Machine-learning estimates, not calculations

formula  theory  remark  work of separation W_sep [J/m2]
I41md NbP(001) on I41/a CaWO4(112)  ML-predicted r2SCAN+rVV10  this method failed a lab check: work of separation  1.57
Fm-3m CrN(100) on Cmce KO(010)  ML-predicted r2SCAN+rVV10  -  0.6
cubic Cs2PtCl6 (100) with a cubic Nb3Al2C (100) overlayer  ML-predicted r2SCAN+rVV10  this method failed a lab check: work of separation  0.73
hexagonal Nb3S4 (10-10) with a rhombohedral LiPb (11-20) overlayer  ML-predicted r2SCAN+rVV10  -  1.32
P63/mmc Ti(10-10) on I4/mcm RbN3(100)  ML-predicted r2SCAN+rVV10  this method failed a lab check: work of separation  1.08
hexagonal LaGa2 (10-11) with a trigonal Ag2F (10-10) overlayer  ML-predicted r2SCAN+rVV10  -  2.52
P21/m HfTe3(001) on P-43m Cu3NbSe4(110)  ML-predicted r2SCAN+rVV10  this method failed a lab check: work of separation  0.55
tetragonal TiGa3 (112) with a CsCl-type HoMg (100) overlayer  ML-predicted r2SCAN+rVV10  -  2.69
cubic ZrRh3 (111) with a cubic ScPd3 (100) overlayer  ML-predicted r2SCAN+rVV10  -  3.89
cubic LuPd (110) with a tetragonal Sn (101) overlayer  ML-predicted r2SCAN+rVV10  -  2.1
tetragonal K2HgO2 (001) with a tetragonal BiOI (001) overlayer  ML-predicted r2SCAN+rVV10  -  0.24
orthorhombic Ag2BaSnS4 (010) with an orthorhombic Cs2Se3 (110) overlayer  ML-predicted r2SCAN+rVV10  -  0.46
hexagonal BaAg5 (0001) with a cubic V3Ge (111) overlayer  ML-predicted r2SCAN+rVV10  -  2.46
P-6m2 MoP(0001) on Fm-3m YSe(100)  ML-predicted r2SCAN+rVV10  -  2.63
cubic In2O3 (100) with a tetragonal Nb5Se4 (100) overlayer  ML-predicted r2SCAN+rVV10  this method failed a lab check: work of separation  1.36
P-3m1 Ni2In3(10-10) on Pm-3m NbRh3(100)  ML-predicted r2SCAN+rVV10  -  3.78
C2/m CoGe(001) on I41/a BaWO4(001)  ML-predicted r2SCAN+rVV10  this method failed a lab check: work of separation  1.24
zinc-blende AgI (100) with a bcc Cr (100) overlayer  ML-predicted r2SCAN+rVV10  this method failed a lab check: work of separation  1.3
tetragonal FeNi (100) with an A15 W (111) overlayer  ML-predicted r2SCAN+rVV10  -  5.72
interface between Ca (111) and Mo2N (101)  ML-predicted r2SCAN+rVV10  this method has passed no lab check, and failed one on pairs that react  2.83
Fm-3m Rh(110) on P6/mmm YCu5(11-21)  ML-predicted r2SCAN+rVV10  -  3.98
monoclinic HfTe3 (001) with a rhombohedral PtTe (0001) overlayer  ML-predicted r2SCAN+rVV10  -  0.38
Pm-3n Nb3Sn(110) on P6/mmm TiB2(0001)  ML-predicted r2SCAN+rVV10  -  6.45
Cmce CoGe2(111) on Fm-3m Au(110)  ML-predicted r2SCAN+rVV10  -  2.2
interface between Ti (0001) and Ca-ended CaTiO3 (010)  ML-predicted r2SCAN+rVV10  this method failed a lab check: a work of adhesion's change between two substrates  1.86
tetragonal Zr3Si (100) with a MgCu2-type ZrW2 (100) overlayer  ML-predicted r2SCAN+rVV10  -  4.7
cubic MgSe (100) with a cubic perovskite KMgH3 (110) overlayer  ML-predicted r2SCAN+rVV10  -  0.68
tetragonal NbTe4 (110) with a face-centered cubic Au (110) overlayer  ML-predicted r2SCAN+rVV10  -  0.96
orthorhombic LaRhO3 (100) with a cubic MgAl2O4 (110) overlayer  ML-predicted r2SCAN+rVV10  -  3.25
interface between NiAl (110) and HfC (110)  ML-predicted r2SCAN+rVV10  this method has passed no lab check, and failed one on pairs that react  3.69
rhombohedral NaYS2 (10-11) with a trigonal La2O3 (0001) overlayer  ML-predicted r2SCAN+rVV10  -  0.92
hexagonal Cr2AlC (0001) with a hexagonal Pt2Ge (11-21) overlayer  ML-predicted r2SCAN+rVV10  -  4.38